{"compound": "CdErCuS3", "space_group": "Cmcm", "method": "ML-r²SCAN+rVV10, without spin-orbit coupling, averaged at 300 K, over all directions", "average hole effective mass [m_0]": 1.12}
{"compound": "Bi10AsNO20", "space_group": "P21/c", "method": "ML-r2SCAN", "hole effective mass [m_0]": 6.6}